This document contains no calculations or measurements, only machine-learned estimates of what each named method would give. Some random noise has been added.

The relaxed interfacial work of separation obtained with ML-predicted r2SCAN for K(110) on B-ended Ta2B(001) (CuAl2 structure) with Cl at a dose of 8.2e14 cm^-2 trapped beneath the film (remark: not checked against measurements) is about 0.54 J/m2.
Note on an interstitial Ru atom at the boundary between Si(001) and a film of amorphous Zr0.9Al0.1O1.95 (remark: an idealized interface; a learned potential made the glass): dopant segregation energy (positive if the dopant prefers the semiconductor interior to every interface site) with ML-predicted r2SCAN is -0.6 eV.
Question: For ZrVSi on SiGe(001) with P occupying one Si site at the interface (remark: an idealized interface), what is the interface segregation energy in ML-predicted r2SCAN? Answer: -1.09 eV.
At the ML-predicted r2SCAN level, the solute segregation energy (energy with the dopant at its preferred interface site less that with it in the semiconductor) for the Cr/SiGe(001) heterointerface hosting H at an interstitial site (remark: an idealized interface) is -1.7 eV.
